{"formula": "Al2Ag3F9", "sg": "R3m", "case": "at 300 K", "xc": "ML-DFT (r2SCAN)", "lattice thermal conductivity without isotope scattering [W m-1 K-1]": 0.94}
{"formula": "CdAl3SiN5", "sg": "P-1, #2", "case": "temperature: 300", "xc": "ML-r2SCAN+rVV10", "isotope-pure κ_ph at T = 300 K, averaged over directions (BTE, r2SCAN) [W m-1 K-1]": 42}
{"formula": "ordered Mg0.5Zn0.5Sb2", "sg": "F222, #22", "case": "temperature: 300", "xc": "ML-r2SCAN+rVV10", "isotope-pure κ_ph at T = 300 K, averaged over directions (BTE, r2SCAN) [W m-1 K-1]": 3.3}
{"formula": "Ag2ZnGeTeS3", "sg": "Cm, #8", "case": "for T = 300 K", "xc": "ML-r2SCAN+rVV10", "lattice thermal conductivity without isotope scattering [W m-1 K-1]": 0.82}
{"formula": "ZnCoRhO4", "sg": "Imma", "case": "temperature: 300", "xc": "ML-DFT (r2SCAN)", "isotope-pure κ_ph at T = 300 K, averaged over directions (BTE, r2SCAN) [W m-1 K-1]": 49}
{"formula": "Lu2Hf12C2Br5Cl25", "sg": "Pbam, #55", "case": "for T = 300 K", "xc": "ML-DFT (r2SCAN)", "lattice thermal conductivity without isotope scattering [W m-1 K-1]": 1.00}
{"formula": "ordered Ga0.5Al0.5P", "sg": "P-4m2, #115", "case": "temperature: 300", "xc": "ML-r2SCAN+rVV10", "isotope-pure κ_ph at T = 300 K, averaged over directions (BTE, r2SCAN) [W m-1 K-1]": 57}
{"formula": "ordered W0.5Mo0.5O2", "sg": "Pmma, #51", "case": "temperature: 300", "xc": "ML-r2SCAN+D4", "isotope-pure κ_ph at T = 300 K, averaged over directions (BTE, r2SCAN) [W m-1 K-1]": 57}
{"formula": "MgAl6Hg2Se12", "sg": "C2/m, #12", "case": "for T = 300 K", "xc": "ML-r2SCAN+rVV10", "lattice thermal conductivity without isotope scattering [W m-1 K-1]": 1.29}
{"formula": "Ba2PdO4", "sg": "Pbam, #55", "case": "for T = 300 K", "xc": "ML-DFT (r2SCAN)", "lattice thermal conductivity without isotope scattering [W m-1 K-1]": 5.3}
{"formula": "Ba3VAs3O", "sg": "Pnma, #62", "case": "for T = 300 K", "xc": "ML-r2SCAN+rVV10", "lattice thermal conductivity without isotope scattering [W m-1 K-1]": 2.13}
{"formula": "PdSi3O8", "sg": "Cmmm, #65", "case": "temperature: 300", "xc": "ML-DFT (r2SCAN)", "isotope-pure κ_ph at T = 300 K, averaged over directions (BTE, r2SCAN) [W m-1 K-1]": 54}
{"formula": "Au2Ga2SeS3", "sg": "C2", "case": "at 300 K", "xc": "ML-DFT (r2SCAN)", "lattice thermal conductivity without isotope scattering [W m-1 K-1]": 1.98}
{"formula": "Al2In5Ga3Cu10O20", "sg": "P1, #1", "xc": "ML-DFT (r2SCAN)", "isotope-pure κ_ph at T = 300 K, averaged over directions (BTE, r2SCAN) [W m-1 K-1]": 8.7}
{"formula": "ordered Ge0.1Si0.9C", "sg": "P3m1, #156", "case": "temperature: 300", "xc": "ML-DFT (r2SCAN)", "isotope-pure κ_ph at T = 300 K, averaged over directions (BTE, r2SCAN) [W m-1 K-1]": 279}
{"formula": "V2ZnSiSe2S2", "sg": "Pc, #7", "case": "temperature: 300", "xc": "ML-DFT (r2SCAN)", "isotope-pure κ_ph at T = 300 K, averaged over directions (BTE, r2SCAN) [W m-1 K-1]": 8.6}
{"formula": "AuS2O5", "sg": "C2/c, #15", "case": "for T = 300 K", "xc": "ML-r2SCAN+rVV10", "lattice thermal conductivity without isotope scattering [W m-1 K-1]": 1.62}
{"formula": "ThNiPb", "sg": "F-43m, #216", "case": "temperature: 300", "xc": "ML-DFT (r2SCAN)", "isotope-pure κ_ph at T = 300 K, averaged over directions (BTE, r2SCAN) [W m-1 K-1]": 7.3}
{"formula": "Ga2CuSIO2", "sg": "C2/c", "xc": "ML-DFT (r2SCAN)", "isotope-pure κ_ph at T = 300 K, averaged over directions (BTE, r2SCAN) [W m-1 K-1]": 2.18}
{"formula": "Tl2Hf(IO3)6", "sg": "R-3, #148", "case": "for T = 300 K", "xc": "ML-DFT (r2SCAN)", "lattice thermal conductivity without isotope scattering [W m-1 K-1]": 0.82}
{"formula": "ZnC2O4", "sg": "P21/c", "case": "temperature: 300", "xc": "ML-DFT (r2SCAN)", "isotope-pure κ_ph at T = 300 K, averaged over directions (BTE, r2SCAN) [W m-1 K-1]": 2.90}
{"formula": "SrZn14In7Ga9Sn3S28", "sg": "P-1, #2", "xc": "ML-DFT (r2SCAN)", "isotope-pure κ_ph at T = 300 K, averaged over directions (BTE, r2SCAN) [W m-1 K-1]": 1.44}
{"formula": "Cs5TaO5", "sg": "C2/c, #15", "case": "for T = 300 K", "xc": "ML-DFT (r2SCAN)", "lattice thermal conductivity without isotope scattering [W m-1 K-1]": 0.56}
{"formula": "RaTl2C3O7", "sg": "Pnma", "case": "temperature: 300", "xc": "ML-DFT (r2SCAN)", "isotope-pure κ_ph at T = 300 K, averaged over directions (BTE, r2SCAN) [W m-1 K-1]": 0.57}